crystal	symmetry	case	theory	remark	result
AlSb(110) [F-43m] with a Pd2Ge(11-21) [P-62m] overlayer	-	-	ML-r²SCAN+rVV10 with HSE06 band edges	this method failed a lab check	electron barrier 0.98 eV
NdYSc2O6	Cmcm	-	ML-r2SCAN	-	hole mass 1.54 m_e
cubic indium tin selenide (In2SnSe4)	#197	-	ML-r²SCAN+rVV10	-	mean electron mass 0.50 m_e
hexagonal strontium tantalum oxide (Sr4Ta2O9)	#176	O vacancy	ML-r²SCAN with HSE06 band edges	further charges may be stable	transition level above valence band (+1/0) 3.94 eV
a-SiO2/(Mg,Ti)O_x/a-HfO2 (Mg:Ti = 50:50 in the interlayer)	-	-	ML-r2SCAN	a learned potential made the glass; this method failed a lab check; the HfO2 is largely crystalline	threshold shift -0.180 V
monolayer SnSe on TiN(100)	-	-	ML-r²SCAN+rVV10	-	unrelaxed work of separation 0.79 J/m²
NaCu(SeO4)F	C2/c	(100) surface	ML-r²SCAN+U	-	ionization energy 7.78 eV
orthorhombic lithium palladium oxide (Li2PdO2)	#71	-	ML-r2SCAN	-	electronic permittivity 4.81
diamond(111)/RuZn3 interface	-	-	ML-r²SCAN with HSE06 band edges	this method failed a lab check	electron barrier 4.39 eV
Fm-3m LiF(100) on P4/mmm K2PdCl4(201)	-	-	ML-r²SCAN+rVV10 with HSE06 band edges	-	valence offset (film less substrate) -2.63 eV
cubic Co-Ir compound CoIr7	#225	Ir diffusion via vacancies, path: the easiest	ML-r²SCAN on a learned potential's paths	-	migration barrier 2.51 eV
trigonal Pd3P2S8	#164	interstitial H, at the chemical potential limit most favorable to the defect	ML-r²SCAN+rVV10 with HSE06 band edges	further charges may be stable	formation energy with Fermi level in mid gap 1.15 eV
amorphous Mo68N12Bi10B10 (density 3.048 g/cm³)	-	-	ML-r²SCAN+rVV10	a learned potential made the glass	Young's modulus 273 GPa
Ba3Sc2Ni3Ge3N2	Cmmm	(001) surface	ML-PBEsol	-	work function 1.72 eV
cubic Hg10Si3S16	#218	-	ML-r²SCAN+rVV10	-	estimated band gap 0.99 eV
interface of AlGaSb (Al content 68.75%) with In0.5Ga0.5As0.4375Sb0.5625 on InP(001)	-	-	ML-HSE06 with spin–orbit coupling	this method failed a lab check	electron barrier from the first layer into the second -0.56 eV
tetragonal Ba3Sc2O5I2	#139	-	ML-r²SCAN+rVV10	-	mean electron mass 0.87 m_e
Rb3YPu2Te6	C2/m	-	ML-r²SCAN+rVV10	-	mean electron mass 20.1 m_e
monoclinic Cu8Ag3Pd4Au6S3	#6	-	ML-HSE06	-	estimated band gap 0.00 eV
ZnSe(110) [F-43m] with a Ni3B(010) [Pnma] overlayer	-	-	ML-r²SCAN+rVV10 with HSE06 band edges	this method failed a lab check	electron barrier 0.89 eV
orthorhombic C8H7F3O	#19	-	ML-r2SCAN	-	static permittivity 3.62
monoclinic BaZnB2O5(001) slab	#5	-	ML-r2SCAN	-	surface energy 0.66 J/m2
triclinic calcium iron molybdenum oxide (Ca2FeMoO6)	#2	-	ML-r²SCAN+U	without LO-TO splitting	top optical phonon 772 cm-1
amorphous In2O3–Lu2O3–WO3–Ga2O3 (32.5 mol% In2O3, 23.3 mol% Lu2O3, 33.3 mol% WO3, 10.8 mol% Ga2O3)	-	-	ML-r²SCAN+rVV10	a learned potential made the glass	density 7.36 g/cm³